To the reader: each result here is what a machine-learned model estimates the named functional would give, not a calculation or measurement. Some random noise has been added.

The binding energy Eb (isolated defects minus complex) for neutral defects obtained with estimated HSE06 hybrid DFT for a Na substitutional complexed with a Ca substitutional in diamond cubic Si is 2.63 eV.
Density functional theory with estimated HSE06 hybrid DFT puts the interstitial binding energy (relative to the existing neutral cluster and a distant neutral interstitial, positive if bound) for an extra N atom between lattice sites added to the vacancy-dopant cluster AsV in diamond-cubic Ge (Fd3̄m, No. 227) at 3.05 eV.
For the B-Hf pair (B(Si)–Hf(i)) in Si (silicon), the binding energy (positive if they attract) (between neutral defects) expected from estimated HSE06 hybrid DFT is about 1.8 eV.
In estimated HSE06 hybrid DFT, the binding energy (positive if they attract) (between neutral defects) associated with a nearest-neighbor Mn_Ge–Mg_Si pair in zincblende Si0.5Ge0.5 (ordered alloy) is 0.4 eV.
For Ag on Si's site next to interstitial Cu in diamond cubic Si (Fd-3m), estimated HSE06 hybrid DFT gives the binding energy Eb (neutral pair from neutral constituents, energy released on pairing) as 1.63 eV.
The value we adopt for the estimated HSE06 hybrid DFT interstitial detachment energy (cost of moving the added interstitial far from the cluster, all species neutral) of the vacancy-centred Ga2V cluster in diamond cubic Si (Fd-3m) with a single Cl interstitial attached is 4.6 eV.
Modelling the hafnium-titanium pair (Hf(Si)–Ti(Si)) in silicon with estimated HSE06 hybrid DFT, one finds that the Eb for neutral pair from neutral constituents (positive if bound) is 2.0 eV.
The estimated HSE06 hybrid DFT number for the binding energy of the complex (neutral defects, positive if bound) of a defect pair of lithium on a lattice site and manganese on a lattice site in α-germanium is about 1.3 eV.
The estimated HSE06 hybrid DFT functional places the binding energy of the added interstitial for interstitial F bound to a vacant site bordered by one Ga in substitutional positions in diamond cubic silicon (Fd-3m, #227) (remark: all defects neutral) at 2.7 eV.
For a system consisting of the S2V cluster in diamond cubic silicon with an interstitial Li atom attached, the estimated HSE06 hybrid DFT neutral-interstitial binding energy is 1.81 eV.
The estimated HSE06 hybrid DFT value of the binding energy (neutral pair from neutral constituents, isolated defects minus complex) for Cu on Ge's site next to Nb on Si's site in zinc-blende SiGe (F-43m, an ordered alloy) is 2.2 eV.
Entry for the defect in Si-I made by adding an interstitial Sc atom to the N4V cluster (remark: all defects neutral): estimated HSE06 hybrid DFT interstitial trapping energy = 1.7 eV.
The binding energy of the added interstitial that estimated HSE06 hybrid DFT assigns to germanium containing the Zr interstitial attached to the P2V cluster (remark: all defects neutral) is about 3.5 eV.
We report the estimated HSE06 hybrid DFT complex binding energy for neutral pair from neutral constituents (positive if bound) for F on Si's site next to La on Ge's site in zinc-blende SiGe (F-43m, an ordered alloy) as 3.9 eV.
The entry for the N_Si–Mg_Si pair in diamond cubic Si (Fd-3m, #227) records the estimated HSE06 hybrid DFT binding energy (positive if they attract) (between neutral defects) as 2.8 eV.
In the case of Hf on Si's site next to interstitial Zr in diamond cubic Si (Fd-3m), the binding energy (positive if they attract) (between neutral defects) from estimated HSE06 hybrid DFT is 1.3 eV.
Estimated HSE06 hybrid DFT capture energy (drop in energy on adding one neutral interstitial to the neutral cluster) for the Cr interstitial bound to a single Ga2V defect in α-germanium: about 2.86 eV.
If you need the E_bind for neutral pair from neutral constituents (positive = bound) for a Na interstitial defect adjacent to a vanadium interstitial defect in diamond cubic silicon, estimated HSE06 hybrid DFT gives 0.81 eV.
